Machine-learning estimates for possibly hypothetical materials (not first-principles results)

Al₈Ga₃₁CoLa₄Ca₄ (Pmmm) was studied in ML-r2SCAN, where its size of the spin polarisation at Fermi level equals 1.5 %. Within ML-r2SCAN+rVV10 with HSE06 band edges, anosovite-type Ta₃N₅ (001) deposited on scheelite HfGeO₄ (112), fit 4 is found to have a conduction offset (film less substrate) of -1.95 eV. Within ML-r2SCAN+U, Cs2LiCoF6 (Immm) is found to have a volume of 16.4 Å³ per atom. Within ML-r2SCAN, Au₂ZnF₈ (P2₁/c) (at 300 K) is found to have a frequency below which heat is carried (90%) of 113 cm-1.